BaHf₀.₂₅Ti₀.₇₅O₃/NaTaO₃ heterostructure, coherently strained to (001)-oriented Y₀.₅Bi₀.₅Sc₀.₇₅Lu₀.₂₅O₃; an ML model of a dielectric-dependent hybrid with spin–orbit coupling (remark: this method failed a lab check); valence band offset of BaHf₀.₂₅Ti₀.₇₅O₃ with respect to NaTaO₃: 0.15 eV
Ta₃N₅(011) (pseudobrookite structure) covered by Ni(001); ML-r2SCAN+rVV10 with HSE06 band edges; E_c − E_F at the interface: 0.31 eV
Co₂In₃Hf₅P₂ in P3m1, no. 156; ML-r²SCAN; unscreened plasma frequency: 2.24 eV
YMgCo2 in P2/m, (111) surface; ML-r²SCAN; E_vac − E_F: 3.53 eV